# Neural-network predictions for materials that may not exist (not calculations)

crystal, symmetry, case, method, remark, result
Sr0.5Pb0.5ZrO3/Ba0.5Sr0.5Zr0.25Sn0.75O3 on K0.5Ag0.5NbO3(001), -, -, an ML model of a dielectric-dependent hybrid+SOC, this method failed a lab check, barrier height for holes going from Sr0.5Pb0.5ZrO3 to Ba0.5Sr0.5Zr0.25Sn0.75O3 1.6 eV
"(Pm,Th)O_x-inserted amorphous SiO2/HfO2 (inserted cations: 75% Pm, 25% Th)", -, -, ML-r²SCAN, a learned potential made the glass; this method failed a lab check; the HfO2 is largely crystalline, ΔV_T -0.50 V
In(101) bonded to CaTiO3(100), -, -, ML-r2SCAN+rVV10, this method failed a lab check, ideal work of separation (W_sep) 0.6 J m-2
amorphous W0.79Al0.21O2.685, -, -, ML-r2SCAN+rVV10, a learned potential made the glass, formation energy -2.4 eV atom⁻¹
NaB(OH)4, P212121, -, ML-r²SCAN, -, modulus of rigidity 21 GPa
RaLa2H8, Immm, -, ML-r2SCAN+rVV10, -, "directionally averaged lattice thermal conductivity κ_l at 300 K for a monoisotopic composition (Peierls–Boltzmann equation, r2SCAN) 6 W m⁻¹ K⁻¹"
Hf3Al4C6, R-3m, -, ML-r²SCAN, -, incompressibility 205 GPa
GaInP2, I-42d, "In vacancy hopping, ion charge: 3, path: the easiest", ML-r2SCAN on a learned potential's paths, -, migration barrier 1.7 eV
Cu3Ni4Ge8Pd9, Pc, -, ML-r²SCAN, -, plasma energy ħω_p 3.7 eV
Ti3SnC2, P63/mmc, "point defect V_C (q = 0), carbon chemical potential at its upper limit", ML-r²SCAN, -, E_form 2.9 eV
Ca4GeSe3, Cmmm, -, ML-HSE06, -, predicted electronic band gap 0.3 eV
MgAl2O4, Fd-3m, (100) surface, ML-RPBE, -, RPBE E_ad(NH3) -1.1 eV
KGe2V3O9, P63/mmc, "point defect O_i, growth conditions giving the lowest defect formation energy", ML-r2SCAN with HSE06 band edges, further charges may be stable, E_form (E_F at midgap) 1.9 eV
Pd6Cu5, Pmna, -, ML-r²SCAN, -, plasma energy ħω_p 4.7 eV
Ba2W5O9, P4/mmm, "diffusion of interstitial O, path: the easiest", ML-r2SCAN on a learned potential's paths, -, migration barrier 0.9 eV
Sc6AsSe3, P21/m, (30-1) facet, ML-r²SCAN, -, work function Φ 3.3 eV